Source of all values: a machine-learned model estimating the named method's output, not calculations or measurements. Some random noise has been added.

The ML-r²SCAN functional places the relaxed separation work for the interface between Ti(0001) and BaO-ended cubic perovskite-structured BaZrO3(001) containing hydrogen at a coverage of 0.33 ML (remark: not checked against measurements) at 1.2 J/m^2.
Going by ML-r²SCAN, the work of separation for the Ag(111)/rutile-structured SnO2(100) interface with 4.0 atoms/nm² of fluorine (remark: not checked against measurements) should be 1.0 J/m^2.
With the ML-r²SCAN functional, the relaxed work of separation for the Mo(110)/N-ended ε-Fe2N-structured Ta2N(11-21) stack with 9.8 atoms/nm² of boron between the layers (remark: not checked against measurements) works out to 2.5 J/m^2.
At the ML-r2SCAN+rVV10 level, the separation energy per unit area (after relaxation, impurity kept on the side that minimizes the energy) for Ag(111) bonded to W5Si3-structured Mo5Si3(101) with chlorine at a coverage of 2/3 ML in between (remark: this method has passed no lab check, and failed one on pairs that react) is 0.9 J/m^2.
The ML-r²SCAN functional places the work of separation after relaxation for the Al(111)/TaN(11-20) (ε-TaN type) stack with 3/4 ML of oxygen between the layers (remark: not checked against measurements) at about 1.76 J/m^2.
As for CoAl(110)/ZrO2(-111) (baddeleyite type) with an amount of carbon equivalent to 0.25 ML between film and substrate (remark: this method failed a lab check: a work of adhesion's change between two substrates), the interfacial work of separation with ML-r2SCAN+rVV10 comes out at 0.8 J/m^2.
Note that the ML-r²SCAN work of separation (relaxed, with the impurity staying on whichever surface gives the lower energy) for a film of In(101) on B-ended aluminium diboride-structured TaB2(0001) with an amount of carbon equivalent to 0.25 ML at the interface (remark: not checked against measurements) is 1.5 J/m^2.
For a layer of Cu(111) on a substrate of rutile-structured RuO2(100) with 1.2e15 nitrogen atoms per square centimetre sandwiched between them (remark: not checked against measurements), the relaxed work of separation at the ML-r²SCAN level of theory is 0.1 J/m^2.
The work of separation (relaxed separated slabs minus the joined interface, per unit area, with the impurity on its preferred side) that ML-r²SCAN assigns to a layer of Mo(110) on a substrate of HfO2(101) (tetragonal zirconia type) with hydrogen at an areal density of 3.0 nm^-2 sandwiched between them (remark: not checked against measurements) is 1.09 J/m^2.
ML-r2SCAN+rVV10 relaxed interfacial work of separation for Ag(001) on molybdenum disilicide-structured MoSi2(001) with 0.91 ML of nitrogen trapped beneath the film (remark: this method has passed no lab check, and failed one on pairs that react): 1.1 J/m^2.
Checked the ML-r2SCAN+rVV10 relaxed work of separation (cost per unit area of detaching the film, with the impurity on the more favourable face) for Ir(111) deposited over 1.9 atoms/nm² of aluminum on antifluorite-structured Na2O(111) (remark: this method failed a lab check: a work of adhesion's change between two substrates) and got 1.77 J/m^2.
For the Cu(001)-on-V-ended 211 MAX-structured V2AlC(0001) interface carrying boron at an areal density of 11.9 nm^-2 (remark: this method has passed no lab check, and failed one on pairs that react), we find the ML-r2SCAN+rVV10 work of adhesion (energy per area to part the interface into relaxed surfaces, leaving the impurity where the energy is lower) to be 3.4 J/m^2.
Turning to the TiN(001)/Mo-ended A15-structured Mo3Si(110) junction incorporating titanium at an areal density of 12.9 nm^-2 (remark: not checked against measurements), the ML-r²SCAN impurity-modified work of separation amounts to 2.03 J/m^2.
With ML-r²SCAN, the work of separation for the Sn(100)-on-rock salt-structured HfN(001) interface carrying 9.8e14 atoms/cm² of hydrogen (remark: not checked against measurements) is 0.51 J/m^2.
For a system consisting of the K(110)/calcium hexaboride-structured LaB6(111) interface after the addition of boron at 4.50 monolayer coverage (remark: not checked against measurements), the ML-r²SCAN impurity-modified work of separation is 1.6 J/m^2.
The short answer is that the ML-r²SCAN work of adhesion (energy per area to part the interface into relaxed surfaces, leaving the impurity where the energy is lower) for an interface holding chlorine at a coverage of 1.07 ML between Au(001) and anti-CdI2-structured Nb2C(01-12) (remark: not checked against measurements) is 0.1 J/m^2.
